Neural-network predictions for materials that may not exist (not first-principles results)

formula  space group  system  theory  remark  result
La₅Te₅S₂  C2/m  (1 0 0) facet  an ML model of the study of adsorption in HSE06+D4 (starting from r²SCAN's structures)  -  ΔE_ads of O (HSE06-D4) -1.93 eV
amorphous Ta₀.₅₈Si₀.₄₂O₁.₆₁N₀.₄₅  -  -  ML-r²SCAN+rVV10  a learned potential made the glass  ΔE_f -2.53 eV per atom
cubic TiN(100)/monoclinic ZnV₂O₆(101̄) interface  -  -  ML-r²SCAN+rVV10 with HSE06 band edges  this method failed a lab check  electron barrier height 0.43 eV
In₂SnPd₇Au intermetallic  C2/m  (5 1 1̄) facet  an ML model of the study of adsorption in HSE06+D4 (starting from r²SCAN's structures)  -  ΔE_ads of H (HSE06-D4) -0.63 eV
CsHBrF  P31c  -  ML-r²SCAN+rVV10  -  effective mass of electrons 0.42 m_e
Sn₃Co₆Zn₂BeN₃  P3̄m1  -  ML-DFT (r2SCAN)  -  ħω_p 2.51 eV
Mg₂PoRh  P4/mmm  -  ML-DFT (r2SCAN)  -  ΔE_f -0.39 eV per atom
Ti₂₁La₈ intermetallic  I4₁/a  La–Ti exchange defect, charge: 0  ML-DFT (r2SCAN)  -  antisite pair formation energy (nearby sites) 0.88 eV
GeOF₂  C2/c  -  ML-DFT (r2SCAN)  -  shear modulus 20.0 GPa
amorphous TiO₂-La₂O₃ (molar ratio 71.8:28.2)  -  -  ML-r²SCAN+rVV10  a learned potential made the glass  material density 5.14 g/cm^3
amorphous In26Hf74  -  -  ML-r²SCAN+rVV10  a learned potential made the glass  tensile modulus 92 GPa
amorphous Ge91B9 oxynitride with 23% N  -  -  ML-r²SCAN with HSE06's shift  a learned potential made the glass; this method failed a lab check  estimated optical gap E_opt from Tauc extrapolation 3.82 eV